A fitted model's guesses for known or invented materials (not calculations):

amorphous Hf89Ta11 oxynitride with 49% N; ML-r²SCAN with HSE06's shift (remark: a learned potential made the glass; this method failed a lab check); predicted Tauc gap 3.18 eV
Rb₂HfF₆ (021) surface (#15); an ML model of the study of adsorption in HSE06 (starting from r²SCAN+rVV10's structures); adsorption energy of H by HSE06 2.09 eV
film of MoSi2-type OsAl₂(001) on cubic InAs(110); ML-r²SCAN+rVV10 (remark: this method failed a lab check); work of separation 1.55 J/m²
CeHfTiTlS₇ (#9); ML-r²SCAN+rVV10; electron effective mass 4.3 m_e
Zr₇ZnRuSe₈O₃₃ (#121); ML-r²SCAN+U; formation energy -2.12 eV/atom
MgRh₂Ge (#123); ML-DFT (r2SCAN); shear modulus 73 GPa
SrBi₂Se₄ (#63); ML-DFT (r2SCAN) (remark: without LO-TO splitting); highest zone-center phonon 189 cm-1
AgAlSnSe₄ (#82); ML-DFT (r2SCAN); electronic permittivity by r2SCAN 6.94
Na₂BiNpO₆ (#10); ML-DFT (r2SCAN); electron effective mass 11.0 m_e
TaC (101̄2) surface (#194); ML-DFT (r2SCAN); work function 3.89 eV
PdSi₃As₂ (011̄) surface (#1); ML-DFT (r2SCAN); surface energy 1.02 J/m2
Cs2RbKBr4 (P2/m); ML-r²SCAN+rVV10; electron effective mass 0.39 m_e
Ca2BC2H (Pnma), (100) surface; ML-DFT (r2SCAN); ionization potential 2.30 eV
film of GdB₂ on ZnO(101̄0); ML-r²SCAN with HSE06 band edges (remark: this method failed a lab check; 4f levels left out); electron barrier -0.24 eV
non-crystalline Si–As–Se (21 at.% Si, 18 at.% As and 61 at.% Se); ML-r²SCAN+rVV10 (remark: a learned potential made the glass); formation energy -0.26 eV/atom
Ba₂InSb₂ (#71); ML-PBEsol with spin–orbit coupling; resistivity at 300 K 85 μΩ cm
Pb₃TeSe₂ (#164); ML-hybrid DFT (HSE06); predicted band gap 0.75 eV
CdBeSe₂ (112̄0) surface (#160), from the bulk band edges; ML-hybrid DFT (HSE06); ionization potential 5.94 eV
TlSbP₂Se₆ (#4); ML-r²SCAN+rVV10; predicted band gap 1.64 eV
Ca₃V₂O₈ (001) surface (#12); ML-RPBE; adsorption energy of Cl by RPBE 0.56 eV
P42/nmc ZrO2(101) on Pnma Ca2Ge(001); ML-r²SCAN+rVV10 with HSE06 band edges; valence offset (film less substrate) -4.79 eV
BaTi2B2W2O14 (P1); ML-r²SCAN+rVV10; predicted band gap 2.92 eV
Cr(110)/Ti-ended PbTiO₃(100); ML-r²SCAN+rVV10 (remark: this method failed a lab check); work of separation 2.07 J/m²
β-(Al₀.₂₅Ga₀.₇₅)₂O₃/β-AlIn₀.₅Ga₀.₅O₃ interface, coherently strained to (2̄01)-oriented β-AlIn₀.₂₅Ga₀.₇₅O₃; an ML model of a dielectric-dependent hybrid with spin–orbit coupling (remark: this method failed a lab check); electron barrier from the first layer into the second -0.05 eV
CdScSeRu (#6); ML-DFT (r2SCAN); shear modulus 30.8 GPa
BiSb₃Te₃ (#160); ML-r²SCAN+rVV10; bulk modulus 33.4 GPa
LaGa₃O₃ (#147); ML-hybrid DFT (HSE06); predicted band gap 0.00 eV
Ga₅As₃S₃ (#186), arsenic antisite on the sulfur site (As_S); ML-r²SCAN with HSE06 band edges (remark: further charges may be stable); transition level above valence band (0/-1) 0.23 eV
Ca₂IrSn₂ (010) surface (#12); ML-DFT (PBEsol); surface energy 0.97 J/m2
AlP3O9 (Cc), Si on P's site, in the growth that favours it most; ML-r²SCAN with HSE06 band edges (remark: further charges may be stable); formation energy with Fermi level in mid gap 0.29 eV
Co₃MnS₄ (#111); ML-r²SCAN+rVV10; formation energy -0.53 eV/atom
LiMg₂ScS₄ (#10); ML-HSE06 with spin-orbit coupling where it matters, averaged at 300 K, over all directions; mean hole mass in HSE06 0.87 mₑ